{"formula": "Be (0001) on top of Zr-ended SrZrO₃ (101)", "xc": "ML-r2SCAN+rVV10 with HSE06 band edges", "electron Schottky barrier [eV]": 2.1}
{"formula": "bixbyite Lu₂O₃ (100) with a wolframite-type ZnWO₄ (110) overlayer", "xc": "ML-r2SCAN+rVV10", "remark": "this method failed a lab check", "separation work [J/m²]": 1.9}